Values estimated by a neural network.

We ran ML-r²SCAN+U and HSE06 on HgTi<sub>2</sub>(P<sub>2</sub>O<sub>7</sub>)<sub>2</sub> (No. 2) and found that its static dielectric constant is 10.6. We ran ML-HSE06 + SOC on the junction between In<sub>0.6875</sub>Ga<sub>0.3125</sub>As and Al<sub>0.625</sub>Ga<sub>0.375</sub>As<sub>0.4375</sub>Sb<sub>0.5625</sub>, (001) orientation, at the in-plane lattice constant of InP (remark: this method failed a lab check) and found that its hole barrier from the first layer into the second is -0.15 eV. When a Sm<sub>8</sub>Y<sub>12</sub>Sn<sub>2</sub>Ge<sub>3</sub>O<sub>40</sub>(210) slab (No. 17) is calculated with ML-r2SCAN (remark: 4f levels left out), the ionization potential is 5.82 eV. We ran ML-r²SCAN with HSE06 band edges on interstitial zirconium (Zr<sub>i</sub>) in YScZrO<sub>5</sub> (No. 36) (in the growth that favours it most) (remark: further charges may be stable) and found that its formation energy with Fermi level in mid gap is -1.73 eV. We ran ML-r2SCAN on a neutral N vacancy in HfZr3N4 (R-3m) (N-rich) and found that its formation energy is 3.33 eV. We ran ML-r²SCAN with HSE06 band edges on PtGe on AlGaN2(000-1) (remark: this method failed a lab check) and found that its electron barrier is 2.16 eV. We ran ML-r²SCAN+rVV10 on a KIr<sub>4</sub>Bi<sub>3</sub>Sn(010) slab (No. 65) and found that its work function is 2.26 eV. When a ZrC contact to Si(110), with interfacial Ti is calculated with ML-r2SCAN, the interface energy is 0.46 J/m². We ran ML-r²SCAN+rVV10 on Sr(111) deposited on scheelite-type CaWO<sub>4</sub>(001) (remark: this method failed a lab check) and found that its work of separation is 0.93 J/m². We ran ML-r2SCAN on Cu<sub>2</sub>Ga<sub>2</sub>O<sub>5</sub> (No. 36) and found that its hole mass is 6.8 m_e. We ran ML-r2SCAN on ScBaCoC<sub>2</sub> (No. 2) and found that its bulk modulus is 74 GPa. When the (001) surface of Ba3Al2As4 (C2/c) is calculated with ML-r2SCAN, the ionization potential is 3.72 eV. We ran ML-r2SCAN on YMg<sub>3</sub>Zn<sub>4</sub>Si<sub>8</sub> (No. 152) and found that its shear modulus is 38.3 GPa. We ran ML-r²SCAN+rVV10 on K<sub>6</sub>Se<sub>2</sub>O (No. 164) and found that its predicted band gap is 2.09 eV. We ran ML-r2SCAN on YNi<sub>2</sub>Ag (No. 194) and found that its predicted band gap is 0.00 eV. When a Cu<sub>2</sub>Ge<sub>3</sub>(011) slab (No. 59) is calculated with ML-r²SCAN+rVV10, the work function is 4.58 eV. We ran ML-r2SCAN on a C<sub>49</sub>-TiSi<sub>2</sub> contact to AlGaN<sub>2</sub>(0001) and found that its interface energy is 0.76 J/m². When the SnP<sub>2</sub>S<sub>6</sub> bilayer is calculated with ML-r²SCAN+rVV10 (remark: this method failed a lab check), the work of separation is 0.245 J/m². When Sr migration by the vacancy mechanism in Sr2DyNbO6 (P21/c) (charge: 2, path: the easiest) is calculated with ML-r²SCAN on a learned potential's paths, the migration barrier is 2.60 eV. When the junction between Al<sub>0.9375</sub>Ga<sub>0.0625</sub>As<sub>0.1875</sub>Sb<sub>0.8125</sub> and AlP<sub>0.9375</sub>Sb<sub>0.0625</sub>, (001) orientation, at the in-plane lattice constant of GaSb is calculated with ML-HSE06 + SOC (remark: this method failed a lab check), the hole barrier from the first layer into the second is 0.31 eV. When La2Hf2O5Se2 (I4/mmm) is calculated with ML-r2SCAN (remark: without LO-TO splitting), the highest zone-center phonon is 848 cm-1. When amorphous SiO2/HfO2 with an oxide layer of 75% Ta and 25% U is calculated with ML-r2SCAN (remark: a learned potential made the glass; this method failed a lab check; the HfO2 is largely crystalline), the threshold shift is -0.274 V. We ran ML-r²SCAN+rVV10 on Ca(001) deposited on B-terminated aluminium diboride-type MgB<sub>2</sub>(0001) (remark: this method failed a lab check) and found that its work of separation is 3.53 J/m². When Ir<sub>i</sub> migration in Ir<sub>4</sub>V<sub>3</sub>Ge (No. 47) (path: the easiest) is calculated with ML-r²SCAN on a learned potential's paths, the migration barrier is 0.69 eV.